Machine-learning estimates for known or invented materials (not calculations).

compound & symmetry & method & refractive index n (λ = 589 nm) \\
\hline
SnO & Pmmn & ML-r²SCAN shifted to the HSE06 gap & 3.0 \\
Tl$_{2}$Ca$_{2}$Te$_{3}$ & R$\bar{3}$m, rhombohedral & ML-r²SCAN shifted to the HSE06 gap & 3.4 \\
Y$_{6}$In$_{3}$Co$_{3}$SbMoO$_{22}$ & P2$_{1}$/c, monoclinic & ML-r²SCAN+U shifted to the HSE06 gap & 2.1 \\
Rb4AgAuSb2 & C2/m & ML-r²SCAN shifted to the HSE06 gap + spin-orbit coupling & 3.5 \\
Sb$_{3}$Ga$_{5}$O$_{12}$ & Ia$\bar{3}$d, cubic & ML-r²SCAN shifted to the HSE06 gap + spin-orbit coupling & 2.2 \\
K$_{2}$OsO$_{2}$F$_{4}$ & C2/m, monoclinic & ML-r²SCAN+rVV10 shifted to the HSE06 gap & 1.8 \\
BiRhO$_{3}$ & R3c, rhombohedral & ML-r²SCAN shifted to the HSE06 gap & 3.5 \\
Er2NpO6 & P42/mnm & ML-r²SCAN+U shifted to the HSE06 gap & 2.1 \\
Mn$_{2}$IrS$_{4}$ & P4$_{1}$22, tetragonal & ML-r²SCAN+rVV10 shifted to the HSE06 gap & 3.6 \\
Ge$_{5}$O$_{6}$ & F$\bar{4}$3m, cubic & ML-r²SCAN shifted to the HSE06 gap & 2.2 \\
Cs$_{2}$Rh$_{3}$S$_{4}$ & Fmmm, orthorhombic & ML-r²SCAN shifted to the HSE06 gap & 3.1 \\
Bi2PdNaO6 & P21/c & ML-r²SCAN shifted to the HSE06 gap & 2.6 \\
CdCu$_{9}$Si$_{3}$SO$_{18}$ & P2$_{1}$/m, monoclinic & ML-r²SCAN shifted to the HSE06 gap & 2.3 \\
Fr$_{2}$CaI$_{4}$ & I4/mmm, tetragonal & ML-r²SCAN+rVV10 shifted to the HSE06 gap & 1.9 \\
Zr2PbYCo8O14 & P1 & ML-r²SCAN+U shifted to the HSE06 gap & 2.3 \\
KHgCl3 & P32 & ML-r²SCAN+rVV10 shifted to the HSE06 gap & 1.9 \\